ML estimates (not calculations)

FeCr3Se10 (space group Pm)
functional: ML-r2SCAN+rVV10
ħω_p: 1.28 eV

Hf2SiC (space group P63/mmc)
functional: ML-DFT-r2SCAN
ħω_p: 5.15 eV

La5Au4Sn (space group P4/mmm)
functional: ML-DFT-r2SCAN
ħω_p: 3.94 eV

Ra2LaTcO6 (space group I4/m)
functional: ML-DFT-r2SCAN
ħω_p: 1.17 eV

MgTiPd4Ga2 (space group P4/mmm)
functional: ML-DFT-r2SCAN
ħω_p: 4.82 eV

YW2 (space group Immm)
functional: ML-DFT-r2SCAN
ħω_p: 4.46 eV

Mn4ZnB (space group P4/mcc)
functional: ML-DFT-r2SCAN
ħω_p: 2.47 eV

ZrMn2Ga2 (space group I4/mmm)
functional: ML-DFT-r2SCAN
ħω_p: 2.83 eV

La2TiB5RuPt12 (space group I4mm)
functional: ML-DFT-r2SCAN
ħω_p: 3.21 eV

CaPdCuGe2 (space group I-4m2)
functional: ML-DFT-r2SCAN
ħω_p: 5.64 eV

ordered ScIn0.75Al0.25 (space group P4/mmm)
functional: ML-DFT-r2SCAN
ħω_p: 3.60 eV

CoGa4Al (space group I4/mcm)
functional: ML-DFT-r2SCAN
ħω_p: 3.24 eV

ScTi6Ge6 (space group Aea2)
functional: ML-DFT-r2SCAN
ħω_p: 2.30 eV

ordered SiTe0.5S0.5 (space group Pmm2)
functional: ML-DFT-r2SCAN
ħω_p: 1.12 eV

BaSc2Ni9 (space group R-3m)
functional: ML-DFT-r2SCAN
ħω_p: 2.65 eV

manganese aluminum (space group P4/mmm)
functional: ML-DFT-r2SCAN
ħω_p: 4.18 eV

HfMg10MnAg12 (space group R-3m)
functional: ML-DFT-r2SCAN
ħω_p: 4.71 eV

CaNiGe (space group Pnma)
functional: ML-DFT-r2SCAN
ħω_p: 3.26 eV

Li2Ca4SiNi6Sn6 (space group P-3)
functional: ML-DFT-r2SCAN
ħω_p: 3.41 eV

Pr7HoCo4C4 (space group P-6)
functional: ML-DFT-r2SCAN
ħω_p: 1.32 eV

TcH (space group I41md)
functional: ML-DFT-r2SCAN
ħω_p: 5.71 eV

La2Pt3Cu (space group Fmmm)
functional: ML-DFT-r2SCAN
ħω_p: 3.16 eV

Mn18Zn6Co15Au (space group Pm)
functional: ML-DFT-r2SCAN
ħω_p: 2.50 eV

TiGa2Al (space group I-4m2)
functional: ML-DFT-r2SCAN
ħω_p: 4.65 eV